Compound	Symmetry	System	Theory	Remark	Result
B–Si–Y–O glass (27.5 at.% B, 8.8 at.% Si, 1.9 at.% Y and 61.8 at.% O)	-	-	ML-r2SCAN with HSE06's shift	a learned potential made the glass; this method failed a lab check	predicted Tauc gap 7.35 eV
I4/mcm Co$_2$B (110) deposited on Aea2 Si$_2$CN$_4$ (100)	-	-	ML-r2SCAN+rVV10 with HSE06 band edges	this method failed a lab check	electron barrier 3.29 eV
a-Dy$_{0.8}$Si$_{0.2}$O$_{1.6}$ on top of InAlAs$_2$	-	-	ML-r2SCAN with hybrid band edges	a learned potential made the glass; this method failed a lab check; 4f levels left out	electron barrier 1.96 eV
SrMoO$_4$ (112) (scheelite type) covered by Tl (0001)	-	-	ML-r2SCAN+rVV10 with HSE06 band edges	-	electron barrier 0.81 eV
CdIn$_2$S$_4$	P$\bar{4}$2m	In-on-Cd antisite defect (In$_{\mathrm{Cd}}$)	ML-HSE06 hybrid DFT	further charges may be stable	transition level above valence band (+1/0) 2.30 eV
Pb–Ca–Na–Mg–O glass (26.9 at.% Pb, 14 at.% Ca, 7.3 at.% Na, 3.6 at.% Mg and 48.2 at.% O)	-	-	ML-r2SCAN meta-GGA	a learned potential made the glass	static dielectric constant 15.8
a-Lu$_{0.8}$Ta$_{0.2}$O$_{1.7}$ on top of 4H-SiC	-	-	ML-r2SCAN with hybrid band edges	a learned potential made the glass; this method failed a lab check	electron barrier 0.33 eV
P6$_3$/mmc Zr (10$\bar{1}$0) deposited on Pbca ZnAs (010)	-	-	ML-r2SCAN+rVV10 with HSE06 band edges	this method failed a lab check	electron barrier 0.66 eV
Sr$_4$SiAs$_4$	P$\bar{4}$3n	-	ML-HSE06 hybrid DFT	-	predicted band gap 1.71 eV
OsVO₄	C2/m	neutral O vacancy, O-rich	ML-r2SCAN meta-GGA	-	formation energy 3.92 eV
Sb/c-BN (110) Schottky contact	-	-	ML-r2SCAN meta-GGA	-	interface energy 3.42 J/m²
LiSr$_2$TcO$_6$	I4/m	-	ML-HSE06 hybrid DFT	-	electronic permittivity 4.77
UI2F	R3m	-	ML-r2SCAN+rVV10	-	hole mass 12.5 m_e
cubic Zr₇PaRh₇N₂ (110)	F-43m	-	ML-RPBE	-	adsorption energy of H by RPBE -0.81 eV
Ag$_3$Sc$_3$HfTe$_8$	R$\bar{3}$m	Hf vacancy (V$_{\mathrm{Hf}}$), defect formation energy minimized over growth conditions	ML-r2SCAN+rVV10 with HSE06 band edges	further charges may be stable	formation energy with Fermi level in mid gap 0.52 eV
Ni2GaSbS6	R3	-	ML-HSE06 hybrid DFT	-	electronic permittivity 10.1
MgV2O6	C2/m	Cl on O's site, in the growth that favours it most	ML-r2SCAN with HSE06 band edges	further charges may be stable	formation energy with Fermi level in mid gap 0.63 eV
GaP$_{0.25}$As$_{0.75}$–Ge heterointerface, strained to AlAs$_{0.6875}$Sb$_{0.3125}$ (110)	-	-	ML-HSE06 with spin–orbit coupling	this method failed a lab check	hole barrier from the first layer into the second -0.61 eV
YCoCuSi2	I-4m2	-	ML-r2SCAN meta-GGA	-	shear modulus 88 GPa
InGeSe glass (atomic ratio In:Ge:Se = 45:6:49)	-	-	ML-r2SCAN with HSE06's shift	a learned potential made the glass; this method failed a lab check	predicted Tauc gap 0.72 eV
K$_2$NaIrH$_6$	Fm$\bar{3}$m	-	ML-r2SCAN meta-GGA	-	static dielectric constant 6.8
CsTlHg$_2$Se$_4$	I222	-	ML-r2SCAN+rVV10	-	hole mass 1.40 m_e
P$\bar{6}$m2 GaSe (0001)/P$\bar{3}$m1 SrMg$_2$Sb$_2$ (10$\bar{1}$1) junction, coincidence cell 2	-	-	ML-r2SCAN+rVV10 with HSE06 band edges	-	valence offset (film less substrate) -1.58 eV
single-layer PbI$_2$ on a Fe (110) electrode	-	-	ML-r2SCAN+rVV10	-	unrelaxed work of separation 1.32 J/m²
Rb2Pt(CN)4	Imma	interstitial H	ML-DD-RSH-CAM	further charges may be stable	transition level above valence band (0/-1) 4.72 eV
TaSe$_2$	C2/m	interchange of one Se atom and one Ta atom, charge: 0	ML-r2SCAN meta-GGA	-	energy to exchange two nearby atoms 5.53 eV
R$\bar{3}$m NaHF$_2$ (01$\bar{1}$2)/P6$_3$/mmc Ru (0001)	-	-	ML-r2SCAN+rVV10	this method failed a lab check	work of separation 0.59 J/m²
Sc$_2$Ge$_2$O$_7$	C2/m	O vacancy (V$_{\mathrm{O}}$), defect formation energy minimized over growth conditions	ML-r2SCAN with HSE06 band edges	further charges may be stable	formation energy with Fermi level in mid gap 0.70 eV
Fm$\bar{3}$m Fe$_3$Si (111)/R$\bar{3}$m RbErS$_2$ (0001)	-	-	ML-r2SCAN+rVV10	this method failed a lab check	work of separation 0.33 J/m²
InTeSe glass (atomic ratio In:Te:Se = 8:53:39)	-	-	ML-r2SCAN+rVV10	a learned potential made the glass	formation energy -0.01 eV/atom
Al–Si–Y–O–N glass (25.2 at.% Al, 9 at.% Si, 6.5 at.% Y, 46.8 at.% O and 12.5 at.% N)	-	-	ML-r2SCAN with HSE06's shift	a learned potential made the glass; this method failed a lab check	predicted Tauc gap 5.07 eV
BaScRhP	P4/nmm	-	ML-r2SCAN+rVV10	-	predicted band gap 0.00 eV